Machine-learning estimates, not calculations

| Crystal | Method | Work of separation [J/m²] |
|---|---|---|
| Pm-3m Na3OCl(100) on F-43m ZrCoBi(100) | ML-r²SCAN+rVV10 | 1.54 |
| tetragonal NbPd3(101) on a hexagonal ruthenium(10-10) substrate | ML-r²SCAN+rVV10 | 5.86 |